All values below are estimates from a machine-learned model of what the named method would give, not calculations or measurements. Some random noise has been added.

The ML-r2SCAN+rVV10 result for the separation energy per unit area (after relaxation, impurity kept on the side that minimizes the energy) of the Al(001)/HfC(110) boundary decorated with 8.8e14 B atoms per square centimetre (remark: this method has passed no lab check, and failed one on pairs that react) is 2.0 J m⁻².
If you need the binding energy of the complex (neutral pair from neutral constituents, positive means attraction) for the Hf-Y pair (Hf_Si–Y_Si) in silicon (Si), ML-DFT-HSE06 gives 2.7 eV.
Density functional theory with ML-DFT-HSE06 puts the binding energy of the complex (positive means attraction) for neutral defects for the sodium–rhenium complex (Na_i–Re_In) in bixbyite In2O3 (Ia-3, #206) at about -0.22 eV.
Note that the ML-DFT-r2SCAN relaxed work of separation (impurity left on the energetically preferred surface) for Tl(0001) bonded to TaN-ended ε-TaN-structured TaN(11-21) with 11.4 atoms of F per square nanometre in between (remark: not checked against measurements) is 0.2 J m⁻².
With ML-DFT-HSE06, the binding energy (positive if they attract) (between neutral defects) for interstitial Ag next to interstitial Cr in HfO2 (Pca21) is 0.18 eV.
The ML-DFT-HSE06 prediction for the binding energy (neutral defects, positive if bound) of Liᵢ–Auᵢ in bixbyite In₂O₃ is 1.2 eV.
The ML-DFT-r2SCAN segregation energy (final minus initial energy as the dopant leaves the semiconductor interior for the best interface site) for the Hf interstitial at an interface site in the Ir/Si(111) stack (remark: an idealized interface) is about -3.05 eV.
Within ML-DFT-HSE06, the E$_b$ (positive means attraction) for neutral pair from neutral constituents for the Li interstitial neighboring the Li interstitial in GaN (gallium(III) nitride) comes to 1.8 eV.
We consider an interstitial boron atom complexed with an interstitial hydrogen atom in zinc-blende gallium(III) arsenide, for which the ML-DFT-HSE06 complex binding energy (neutral pair from neutral constituents, positive if bound) is about 2.8 eV.
The ML-DFT-r2SCAN data give the bulk-to-interface transfer energy (dopant energy at the best interface site minus that in the semiconductor) for Zn on a host lattice site at the interface of Ge(001) with an overlayer of ScSi (remark: an idealized interface) as about -1.2 eV.
Next is a substitutional As atom at the junction of Pd (fcc) and SiGe(110) (remark: an idealized interface), where ML-DFT-r2SCAN puts the segregation energy (best interface site versus semiconductor bulk, negative values favour pile-up) at -1.1 eV.
With ML-DFT-HSE06, the binding energy (positive if they attract) (between neutral defects) for Al_{i}-Cr_{Si} in diamond cubic silicon (Fd-3m) is 3.93 eV.
